Estimated by a model fitted to DFT

Within ML-predicted HSE06, a complex of substitutional aluminum on the zirconium sublattice and boron at a hafnium site in Hf0.5Zr0.5O2 in hafnia's polar orthorhombic form, with Hf and Zr in alternate (001) planes (remark: shallow levels aren't counted) is found to have a ε(+1/0) − E_V of 0.8 eV.
A nearest-neighbor pair of a Li atom at an interstitial site and Fe replacing a Si atom in β-Si3N4 (P63/m) was studied in ML-estimated HSE06 (remark: shallow levels aren't counted), where its thermodynamic charge transition level (-1/-3) from the valence band equals 5.71 eV.
Within ML-HSE06, antimony in place of one gallium atom paired with a lithium interstitial in zinc-blende GaAs (remark: shallow levels aren't counted) is found to have a thermodynamic charge transition level (+3/+1) from the valence band of 1.04 eV.
Within ML-estimated HSE06, substitutional cadmium on the indium sublattice next to sodium replacing an indium atom in zinc-blende InP (F-43m) is found to have a complex binding energy for total charge -2 of -0.09 eV.
Within ML-predicted HSE06, mobile interstitial W in the +2 charge state in zinc-blende ZnTe is found to have a migration energy of 1.3 eV.
The Na_i defect immediately neighbouring the F_i defect in 4H-SiC was studied in ML-HSE06, where its binding energy in the neutral charge state equals 4 eV.
Within estimated HSE06, a vacancy left by a missing Al atom and the Al monovacancy on neighbouring sites in wurtzite AlN (P63mc) is found to have a fixed-charge binding energy (q = +2) of 0.52 eV.
Within surrogate HSE06, B on the Si sublattice adjacent to a single In atom replacing Zr in zircon (ZrSiO4) is found to have a binding energy for B_Si(-1) + In_Zr(-1) → B_Si–In_Zr(-2) of -0.25 eV.